Output of a DFT surrogate for possibly hypothetical materials (not calculations).

- CaNi2Ta in Fm-3m: ML-r²SCAN states at the Fermi level 0.8 per eV per atom
- TbCuBi2 in P4/nmm: ML-r²SCAN states at the Fermi level 0.31 per eV per atom
- Ga2Fe6Co7Ge5 in P6/mmm: ML-r²SCAN states at the Fermi level 0.46 per eV per atom
- Sr2Co7ZnP3 in I-4m2: ML-r²SCAN states at the Fermi level 0.44 per eV per atom
- Ba2SbHfO6 in I4/m: ML-r²SCAN states at the Fermi level 0.21 per eV per atom
- Fe2NbSi in P4/mmm: ML-r²SCAN states at the Fermi level 0.43 per eV per atom
- CaNiAl in P213: ML-r²SCAN states at the Fermi level 0.52 per eV per atom
- BaIrAgBi2 in P4/nmm: ML-r2SCAN+rVV10 states at the Fermi level 0.43 per eV per atom
- Mn4Ru21Se7 in P-3m1: ML-r²SCAN states at the Fermi level 0.61 per eV per atom
- La6RuAg2C in P21/c: ML-r²SCAN states at the Fermi level 0.9 per eV per atom
- Sc5Zn4Rh in P4/mmm: ML-r²SCAN states at the Fermi level 0.68 per eV per atom
- Nb3WMn8 in P3m1: ML-r²SCAN states at the Fermi level 0.7 per eV per atom
- ZrAu2Mg in Fm-3m: ML-r²SCAN states at the Fermi level 0.45 per eV per atom
- Sc4Ta3Nb4Sn2Au3 in P3m1: ML-r²SCAN states at the Fermi level 0.70 per eV per atom
- K2LaAg3 in Cmmm: ML-r²SCAN states at the Fermi level 0.65 per eV per atom
- P4N2SbTe in Cm: ML-r²SCAN states at the Fermi level 0.15 per eV per atom
- NbMnCo in Imma: ML-r²SCAN states at the Fermi level 0.8 per eV per atom
- PmFeCTe in P63mc: ML-r²SCAN states at the Fermi level 0.33 per eV per atom
- Ce4U3PoH16 in P3m1: ML-r²SCAN states at the Fermi level 0.31 per eV per atom
- Ca2NiAs in Fm-3m: ML-r2SCAN+rVV10 states at the Fermi level 0.53 per eV per atom
- LuCuAl4 in I4/mmm: ML-r²SCAN states at the Fermi level 0.25 per eV per atom
- Ni4SiP in C2/c: ML-r²SCAN states at the Fermi level 0.45 per eV per atom
- Y4SiNiTe2 in P2/m: ML-r2SCAN+rVV10 states at the Fermi level 0.53 per eV per atom
- SrAuRhSi2 in I-4m2: ML-r²SCAN states at the Fermi level 0.58 per eV per atom
- Y3Sc3RuTe2 in P-62m: ML-r²SCAN states at the Fermi level 0.9 per eV per atom
- Ru3Fe2Pt3 in Immm: ML-r²SCAN states at the Fermi level 0.8 per eV per atom
- La5MgSn6 in Immm: ML-r²SCAN states at the Fermi level 0.50 per eV per atom
- La2Rh3Al in R-3m: ML-r²SCAN states at the Fermi level 0.40 per eV per atom
- SrScPd2As2 in P-3m1: ML-r²SCAN states at the Fermi level 0.31 per eV per atom
- Cu2Ge7 in Amm2: ML-r²SCAN states at the Fermi level 0.22 per eV per atom
- VGa12Al6 in R-3: ML-r²SCAN states at the Fermi level 0.35 per eV per atom
- La6Pt5Si in Immm: ML-r²SCAN states at the Fermi level 0.62 per eV per atom